Output of a DFT surrogate for real and hypothetical materials (not first-principles results):

With ML-r²SCAN+rVV10, we obtain for Ba₂Ti₃Zn₃Cu₃ (P-1, triclinic) an imaginary part of the interband dielectric function at 5 eV of 5.70. Calculations on the (107) surface of NbAu₈ (I4/mmm, tetragonal) with ML-r²SCAN yield a mean in-plane tensile surface stress of 2.69 N/m.